{"formula": "Ba10B2Te3O19", "sg": "Pban, no. 50", "xc": "ML-HSE06", "estimated E_gap [eV]": 3.77}
{"formula": "BiHf3Se6", "sg": "P63cm, no. 185", "xc": "ML-HSE06", "estimated E_gap [eV]": 0.00}